Estimated by a model fitted to DFT

Compound; Space group; System; Method; Result
α-quartz silica; P3221; pair made of a Fe dopant on a Si site and vanadium at an interstitial site; estimated HSE06 hybrid DFT; binding energy (positive if they attract) (Fe_Si(-1) + vanadium_i(0) → Fe_Si–vanadium_i(-1)) 0.89 eV
wurtzite AlN; -; nearest-neighbor pair of a Cr_i interstitial and La on the Al site; ML-estimated HSE06; binding energy evaluated at the valence band's top -0.09 eV
wurtzite ZnO; P63mc; complex of oxygen on the zinc site and a missing oxygen atom; ML-predicted HSE06; binding energy (positive if they attract) (between neutral defects) 2.39 eV
wurtzite GaN; -; Ge on Ga's site next to Nb on Ga's site; estimated HSE06; complex binding energy for total charge +2 -0.38 eV
orthorhombic Si2N2O; -; B_Si-Zr_Si complex; ML-predicted HSE06; binding energy (positive if they attract) (Fermi level at the conduction band's bottom) -0.69 eV
antiferrodistortive SrTiO3; -; vacancy left by a missing Ti atom in the first coordination shell of the Fe_Sr substitutional defect; estimated HSE06; fixed-charge binding energy (q = -3) 0.42 eV
3C-SiC; F-43m; Al replacing a Si atom next to Mg substituting for Si; ML-HSE06; pair binding energy for a Fermi level at the valence band's top 0.13 eV
β-Si3N4; -; Sc on Si's site next to a vacancy of Si; ML-HSE06; association energy for Sc_Si(+1) + v_Si(0) → Sc_Si–v_Si(+1) 2.32 eV
rutile GeO2; -; nearest-neighbor pair of an extra, interstitial carbon atom and nitrogen at an oxygen site; surrogate HSE06; fixed-charge binding energy for N_O(-1) + C_i(0) → N_O–C_i(-1) 0.95 eV
polar orthorhombic HfO2; -; In_Hf-Cr_i pair; surrogate HSE06; neutral-state association energy 3.66 eV
bixbyite In2O3; -; Ta occupying one In site and an interstitial Co atom side by side; surrogate HSE06; binding energy at E_F = the conduction band's bottom -0.51 eV
monoclinic ZrO2; -; substitutional Ga on the Zr sublattice beside Ga replacing an O atom; ML-HSE06; binding energy of the -2 complex 1.06 eV
SiGe, ordered as zinc blende (the real alloy is random); -; Ga on Si's site next to Nb on Si's site; surrogate HSE06; binding energy associated with Ga_Si(-1) + Nb_Si(+1) → Ga_Si–Nb_Si(0) 0.31 eV
crystalline InGaZnO4, with Ga and Zn ordered in rows; -; Re on In's site next to a vacancy of Zn; estimated HSE06; binding energy (positive if they attract) (Fermi level at mid-gap) 2.55 eV
zinc-blende GaAs; -; Se on As's site next to Zr on Ga's site; estimated HSE06; binding energy (positive if they attract) (Fermi level at mid-gap) -0.33 eV
hexagonal La2O3; P-3m1; K_La-V_O pair; ML-predicted HSE06; binding energy (attraction positive) for K_La(-2) + v_O(-2) → K_La–v_O(-4) -0.29 eV
fluorite CaF2; -; Cl on F's site next to Zn on Ca's site; ML-HSE06; E_B (neutral) 1.2 eV
Hf0.5Zr0.5O2 in hafnia's polar orthorhombic form, with Hf and Zr in alternate (001) planes; -; one Li atom in an interstitial position and the Fe-on-Zr substitution side by side; surrogate HSE06; association energy for Fe_Zr(-3) + Li_i(+1) → Fe_Zr–Li_i(-2) 1.16 eV
diamond cubic Si; Fd-3m; interstitial Na beside interstitial Fe; ML-predicted HSE06; complex binding energy, Fe_i(0) + Na_i(+1) → Fe_i–Na_i(+1) 0.15 eV
θ-Al2O3; -; one Sn atom in place of a host Al atom as a nearest neighbour of the Al vacancy; estimated HSE06; binding energy (positive if they attract) (Sn_Al(+1) + v_Al(+1) → Sn_Al–v_Al(+2)) -0.59 eV
2H-WS2; P63/mmc; complex of a Ti atom occupying a W site and a V_S vacancy; ML-estimated HSE06; fixed-charge binding energy (q = 0) 0.36 eV
hexagonal BN; -; S on N's site next to Zr on B's site; ML-predicted HSE06; complex binding energy for total charge +1 0.83 eV
beta-Ga2O3; -; O at a site normally held by Ga directly beside Sn on the Ga sublattice; estimated HSE06; complex binding energy for total charge +1 0.34 eV
hafnon (HfSiO4); -; first-neighbour pair formed by Ge occupying one Si site and the Sb-on-Hf substitution; ML-estimated HSE06; pair binding energy for a Fermi level at mid-gap 0.09 eV